Surrogate-model predictions

Within estimated r2SCAN+rVV10, the ZrSi₂(001) (Cmcm)/Ga₂O₃(01-12) (R-3c) interface (remark: this method failed a lab check: work of separation) is found to have a work of separation of 2.01 J/m². P42/nmc ZrO2(001) on P4/nmm BiOF(001) was studied in estimated r2SCAN+rVV10, where its work of separation equals 1.33 J/m². Within estimated r2SCAN+rVV10, P63/mmc Nb4AlC3(0001) on Cmce KO(111) (remark: this method failed a lab check: work of separation) is found to have a work of separation of 0.38 J/m². the KLaO₂(10-14) (R-3m)/BaCl₂(001) (Pnma) interface was studied in estimated r2SCAN+rVV10, where its work of separation equals 0.64 J/m². Within estimated r2SCAN+rVV10, the YSi₂(103) (I4₁/amd)/TaP(103) (I4₁md) interface is found to have a work of separation of 1.98 J/m². the Hf₅Si₃(10-11) (P6₃/mcm)/RbHoS₂(10-14) (R-3m) interface was studied in estimated r2SCAN+rVV10 (remark: this method failed a lab check: work of separation), where its work of separation equals 1.46 J/m². Within estimated r2SCAN+rVV10, the TaON(100) (P2₁/c)/IrF₃(01-12) (R-3c) interface is found to have a work of separation of 2.14 J/m². P4/mbm Nb3Si2(110) on I41/amd CaCrO4(101) was studied in estimated r2SCAN+rVV10 (remark: this method failed a lab check: work of separation), where its work of separation equals 2.83 J/m². the Nb₃Te₄(10-10) (P6₃/m)/Li(100) (Im-3m) interface was studied in estimated r2SCAN+rVV10, where its work of separation equals 1.41 J/m². the PdCoO₂(0001) (R-3m)/Ga₃PO₇(11-20) (R3m) interface was studied in estimated r2SCAN+rVV10 (remark: this method failed a lab check: work of separation), where its work of separation equals 2.73 J/m². Within estimated r2SCAN+rVV10, the Ba₂PbO₄(110) (I4/mmm)/Li₃N(10-10) (P6/mmm) interface is found to have a work of separation of 1.27 J/m². Within estimated r2SCAN+rVV10, the TaB(010) (Cmcm)/ScS(100) (Fm-3m) interface is found to have a work of separation of 2.4 J/m². the CsICl₂(10-11) (R-3m)/RuSb₂(110) (Pnnm) interface was studied in estimated r2SCAN+rVV10, where its work of separation equals 1.13 J/m². Within estimated r2SCAN+rVV10, the PrMg₂(110) (Fd-3m)/C(110) (Fd-3m) interface (remark: this method failed a lab check: work of separation) is found to have a work of separation of 3.55 J/m². a Be(0001)/SrF₂(110) stack was studied in estimated r2SCAN+rVV10 (remark: this method failed a lab check: a work of adhesion's change between two substrates), where its work of separation equals 0.31 J/m². Pm-3m ThTe(111) on Pbcn W2C(010) was studied in estimated r2SCAN+rVV10, where its work of separation equals 3.77 J/m². the PtTe(0001) (R-3m)/Ti₂GaN(0001) (P6₃/mmc) interface was studied in estimated r2SCAN+rVV10, where its work of separation equals 2.67 J/m². Im-3m Cr(110) on P63/mmc Ti2InN(0001) was studied in estimated r2SCAN+rVV10, where its work of separation equals 4.34 J/m². Within estimated r2SCAN+rVV10, a Pt(111)/α-cristobalite-structured SiO₂(111) stack (remark: this method failed a lab check: a work of adhesion's change between two substrates) is found to have a work of separation of 0.67 J/m². Within estimated r2SCAN+rVV10, the SnTe(111) (Fm-3m)/Si(111) (Fd-3m) interface is found to have a work of separation of 1.21 J/m². Within estimated r2SCAN+rVV10, R-3m PdCoO2(0001) on Pm-3n V3Sb(110) is found to have a work of separation of 5.91 J/m². the Pd(100) (Fm-3m)/ThTe(110) (Pm-3m) interface was studied in estimated r2SCAN+rVV10, where its work of separation equals 3.89 J/m². the Nb₂Se₃(10-1) (P2₁/m)/BaS(100) (Fm-3m) interface was studied in estimated r2SCAN+rVV10 (remark: this method failed a lab check: work of separation), where its work of separation equals 0.43 J/m². Within estimated r2SCAN+rVV10, the Be(0001) (P6₃/mmc)/BaTe₃(001) (P-42₁m) interface (remark: this method failed a lab check: work of separation) is found to have a work of separation of 0.63 J/m². the ScSe(100) (Fm-3m)/CaCN₂(01-12) (R-3m) interface was studied in estimated r2SCAN+rVV10 (remark: this method failed a lab check: work of separation), where its work of separation equals 0.77 J/m². Pm-3m HfIr3(111) on R-3m SrSn2As2(0001) was studied in estimated r2SCAN+rVV10, where its work of separation equals 2.07 J/m². the RbAgO(110) (I4/mmm)/MgI₂(0001) (P-3m1) interface was studied in estimated r2SCAN+rVV10, where its work of separation equals 0.24 J/m². Within estimated r2SCAN+rVV10, the Ti₉Se₂(010) (Pbam)/LaNi₂(110) (Fd-3m) interface is found to have a work of separation of 2.46 J/m². Within estimated r2SCAN+rVV10, the AlF₃(0001) (R-3c)/FeP₂(010) (Pnnm) interface is found to have a work of separation of 0.81 J/m². the Nb₄O₅(100) (P4₂/nmc)/InP(110) (F-43m) interface was studied in estimated r2SCAN+rVV10 (remark: this method failed a lab check: work of separation), where its work of separation equals 2.13 J/m². Aem2 Bi2TeO5(100) on P21/m ZrS3(001) was studied in estimated r2SCAN+rVV10, where its work of separation equals 0.26 J/m². Within estimated r2SCAN+rVV10, the PbF₂(110) (Fm-3m)/CuI(110) (F-43m) interface is found to have a work of separation of 0.42 J/m².